Surrogate-model predictions

monoclinic HfO2, Be on Hf's site next to S on O's site / ML-estimated HSE06 (remark: shallow levels aren't counted) / thermodynamic 0/-2 level above the valence band: 2.8 eV
4H-SiC (space group P63mc), complex of substitutional chlorine on the carbon sublattice and an extra, interstitial beryllium atom / ML-HSE06 (remark: shallow levels aren't counted) / transition level for +5/+3 relative to the VBM: 0.43 eV
diamond, one Na atom in an interstitial position directly beside a vacancy left by a missing C atom / ML-estimated HSE06 (remark: shallow levels aren't counted) / +1/0 level, VBM-referenced: 0.82 eV
low quartz (SiO2), extra, interstitial lithium atom paired with interstitial lithium / surrogate HSE06 / defect-pair binding energy for Li_i(+1) + Li_i(+1) → Li_i–Li_i(+2): -1.17 eV
Si2N2O, Te atom at an interstitial site carrying total charge +2, orthorhombic / surrogate HSE06 / activation energy for migration: 0.96 eV
silicon, interstitial C atom and interstitial Fe on neighbouring sites / surrogate HSE06 / binding energy, neutral complex from neutral partners: 1.5 eV
ZnTe, Ga in interstitial configuration in the +1 charge state, zinc-blende / surrogate r2SCAN / migration barrier: 0.99 eV
corundum (Al2O3), single Al vacancy as a nearest neighbour of As at a site normally held by O / ML-estimated HSE06 (remark: shallow levels aren't counted) / transition level above valence band (+1/0): 2.64 eV